Surrogate-model predictions

SrTiO3 (100) (Pm-3m)/Cu3NbSe4 (100) (P-43m) by estimated r2SCAN+rVV10 → work of separation W_sep 0.99 J m-2
Ag (111) (Fm-3m)/Zr3Te (100) (I-4) by estimated r2SCAN+rVV10 → work of separation W_sep 2.01 J m-2
Pnnm Pd2B(101) on I41/amd HfSiO4(101) by estimated r2SCAN+rVV10 (remark: this method failed a lab check: work of separation) → work of separation W_sep 1.19 J m-2
Pnma PtSi(101) on P6/mmm TaB2(10-12) by estimated r2SCAN+rVV10 → work of separation W_sep 3.38 J m-2
NiAs (10-11) (P6_3/mmc)/AlTi4N3 (0001) (P6_3/mmc) by estimated r2SCAN+rVV10 → work of separation W_sep 4.55 J m-2
NbSb2 (10-1) (C2/m)/NbGa3 (001) (I4/mmm) by estimated r2SCAN+rVV10 → work of separation W_sep 1.75 J m-2
Fm-3m Xe(111) on Pna21 LiB3O5(100) by estimated r2SCAN+rVV10 → work of separation W_sep 0.2 J m-2
K (111) (Im-3m)/GaS (0001) (P6_3/mmc) by estimated r2SCAN+rVV10 (remark: this method failed a lab check: work of separation) → work of separation W_sep 0.55 J m-2
WC (10-11) (P-6m2)/Pd4S (110) (P-42_1c) by estimated r2SCAN+rVV10 → work of separation W_sep 4.53 J m-2
V2AlC (10-10) (P6_3/mmc)/ZrSi (111) (Cmcm) by estimated r2SCAN+rVV10 → work of separation W_sep 2 J m-2
P6/mmm NdGa2(0001) on P-6m2 MoP(0001) by estimated r2SCAN+rVV10 → work of separation W_sep 3.62 J m-2
Ca3PN (100) (Pm-3m)/InBr (010) (Cmcm) by estimated r2SCAN+rVV10 → work of separation W_sep 1.02 J m-2
I4/mmm TaNi2(001) on P63/mmc Mg(10-11) by estimated r2SCAN+rVV10 → work of separation W_sep 3.44 J m-2
Li2O (111)–Li (110) interface by estimated r2SCAN+rVV10 (remark: this method failed a lab check: a work of adhesion's change between two substrates) → work of separation W_sep 0.39 J m-2
LaRu2 (111) (Fd-3m)/Ti6Ge5 (110) (Ibam) by estimated r2SCAN+rVV10 → work of separation W_sep 3.01 J m-2
Fm-3m Pb(111) on P42/mnm TiO2(110) by estimated r2SCAN+rVV10 (remark: this method failed a lab check: work of separation) → work of separation W_sep 0.64 J m-2